Surrogate-model predictions

TiAl(001) deposited on Pb<sub>2</sub>ZrTiO<sub>6</sub>(110) [perovskite (100)]
functional: estimated r2SCAN+rVV10
remark: this method failed a lab check: work of separation
separation work: 3.42 J/m2

HfS<sub>2</sub>(0001) deposited on ZnV<sub>2</sub>O<sub>6</sub>(001)
functional: estimated r2SCAN+rVV10
separation work: 0.25 J/m2

WSi<sub>2</sub>(001) deposited on SrNb<sub>4</sub>O<sub>6</sub>(001)
functional: estimated r2SCAN+rVV10
separation work: 1.32 J/m2

TaP(103) deposited on ZrB<sub>2</sub>(10-11)
functional: estimated r2SCAN+rVV10
separation work: 2.81 J/m2

B<sub>13</sub>C<sub>2</sub>(01-15) deposited on V<sub>3</sub>B<sub>2</sub>(100)
functional: estimated r2SCAN+rVV10
separation work: 4.85 J/m2

SmRh(110) deposited on YB<sub>6</sub>(110)
functional: estimated r2SCAN+rVV10
separation work: 3.1 J/m2

LaCuOS(001) deposited on ScF<sub>3</sub>(100)
functional: estimated r2SCAN+rVV10
separation work: 0.4 J/m2

F-43m AlAs(110) on Pnma LaScO3(100)
functional: estimated r2SCAN+rVV10
separation work: 1.92 J/m2

Yb(110) deposited on NiTe<sub>2</sub>(0001)
functional: estimated r2SCAN+rVV10
separation work: 2.07 J/m2

Hf<sub>2</sub>Te(001) deposited on Ta<sub>2</sub>B(101)
functional: estimated r2SCAN+rVV10
separation work: 2.69 J/m2

Pr<sub>2</sub>O<sub>2</sub>S(0001) deposited on ZnGeN<sub>2</sub>(100)
functional: estimated r2SCAN+rVV10
separation work: 1.37 J/m2

Cu<sub>2</sub>CdSiS<sub>4</sub>(010) deposited on Cu<sub>2</sub>ZnSiS<sub>4</sub>(010)
functional: estimated r2SCAN+rVV10
separation work: 0.84 J/m2

C2/m BiS2(10-1) on Fm-3m MgO(100)
functional: estimated r2SCAN+rVV10
separation work: 0.48 J/m2

PdGe(011) deposited on Al(111)
functional: estimated r2SCAN+rVV10
separation work: 1.78 J/m2

Cr<sub>2</sub>AlC(0001) deposited on TiSi<sub>2</sub>(001) [Fddd]
functional: estimated r2SCAN+rVV10
separation work: 5.43 J/m2

Mo(110)–Sn-terminated SrSnO<sub>3</sub>(010) (orthorhombic perovskite structure) interface
functional: estimated r2SCAN+rVV10
remark: this method failed a lab check: a work of adhesion's change between two substrates
ideal work of separation (W<sub>sep</sub>): 3.01 J/m2

ErSb(100) deposited on NiTiO<sub>3</sub>(0001)
functional: estimated r2SCAN+rVV10
remark: this method failed a lab check: work of separation
separation work: 1.71 J/m2

Sb(0001) deposited on ZrMo<sub>2</sub>O<sub>8</sub>(20-1)
functional: estimated r2SCAN+rVV10
remark: this method failed a lab check: work of separation
separation work: 0.48 J/m2

Pnma FeB(210) on Fddd TiGe2(111)
functional: estimated r2SCAN+rVV10
separation work: 2.24 J/m2

Pnma YAlO3(001) on Pca21 ZrO2(110)
functional: estimated r2SCAN+rVV10
separation work: 2.41 J/m2

LaRh<sub>2</sub>(100) deposited on ZnAs<sub>2</sub>(100)
functional: estimated r2SCAN+rVV10
remark: this method failed a lab check: work of separation
separation work: 2.12 J/m2

P4/mmm BaNb4O6(001) on F-43m VFeSb(100)
functional: estimated r2SCAN+rVV10
remark: this method failed a lab check: work of separation
separation work: 1.84 J/m2

YB<sub>6</sub>(111) deposited on MgPdF<sub>6</sub>(0001)
functional: estimated r2SCAN+rVV10
remark: this method failed a lab check: work of separation
separation work: 3.8 J/m2

Hf(0001)–MgO(001) (rock salt structure) interface
functional: estimated r2SCAN+rVV10
remark: this method failed a lab check: a work of adhesion's change between two substrates
ideal work of separation (W<sub>sep</sub>): 1.18 J/m2

CaTiO<sub>3</sub>(001) deposited on GaSb(110)
functional: estimated r2SCAN+rVV10
separation work: 0.39 J/m2

ScTaO<sub>4</sub>(110) deposited on LiOH(001)
functional: estimated r2SCAN+rVV10
separation work: 0.55 J/m2

MgAu(111) deposited on Ba<sub>2</sub>NF(01-12)
functional: estimated r2SCAN+rVV10
remark: this method failed a lab check: work of separation
separation work: 0.72 J/m2

Cmcm YGe(010) on P212121 KAs(010)
functional: estimated r2SCAN+rVV10
remark: this method failed a lab check: work of separation
separation work: 0.33 J/m2

P63/mmc MnAs(10-10) on I41md NbP(103)
functional: estimated r2SCAN+rVV10
separation work: 1.45 J/m2

Cmcm YGe3(010) on I41/a BaWO4(001)
functional: estimated r2SCAN+rVV10
remark: this method failed a lab check: work of separation
separation work: 1.23 J/m2

AgMg(110)–LiTaO<sub>3</sub>(11−20) (lithium niobate structure) interface
functional: estimated r2SCAN+rVV10
remark: this method failed a lab check: a work of adhesion's change between two substrates
ideal work of separation (W<sub>sep</sub>): 1.33 J/m2

K(110) deposited on NaMgF<sub>3</sub>(001)
functional: estimated r2SCAN+rVV10
remark: this method failed a lab check: work of separation
separation work: 0.34 J/m2